I-43d Y2C3(100) on F-43m BN(100), fit 2 was studied in ML-r2SCAN+rVV10 (remark: this method failed a lab check), where its work of separation equals 2.81 J m⁻².

Within ML-DFT-r2SCAN, Mg2PtGe [P21/m, monoclinic] is found to have a bulk elastic modulus of 85 GPa.

Within ML-DFT-r2SCAN, La7Al28ZnGa6Ag7 [P-3m1, trigonal] is found to have a bulk elastic modulus of 81 GPa.

Ag(111) on rock salt-structured NbN(110) was studied in ML-r2SCAN+rVV10 (remark: this method failed a lab check), where its work of separation equals 2.14 J m⁻².

melt-quenched amorphous Si27.8Al6Zr2.3B1.5O44.3N18.1 was studied in ML-r2SCAN+rVV10 (remark: a learned potential made the glass), where its volumetric mass density equals 2.78 g/cm3.

Within ML-DFT-r2SCAN, the (311) surface of Ni5Zn [Cmmm] is found to have an E_vac − EF of 4.77 eV.

Cd3Ga10Si5N18 [Ccc2] was studied in ML-DFT-r2SCAN, where its me* equals 0.34 m_0.

the PbZr0.25Ti0.75O3/SrSn0.75Ti0.25O3 heterojunction grown on Ba0.5Pb0.5Zr0.5Ge0.5O3(001) was studied in an ML model of a dielectric-dependent hybrid with spin–orbit coupling (remark: this method failed a lab check), where its valence band step from SrSn0.75Ti0.25O3 to PbZr0.25Ti0.75O3 equals 1.38 eV.

Within ML-r2SCAN+U, the (10-11) surface plane of Cr3VO6 [R-3, rhombohedral] is found to have an ionization energy of 4.68 eV.

Within ML-r2SCAN+rVV10, NiIn2Te4 [R-3m] is found to have a me* of 0.59 m_0.

Within ML-DFT-HSE06, Na5TbMo4O16 [I41/a, tetragonal] is found to have an electronic contribution to the dielectric constant of 3.07.

Within ML-DFT-PBEsol, Ti3LaO [Cmcm] is found to have a room-temperature resistivity of 89 μΩ·cm.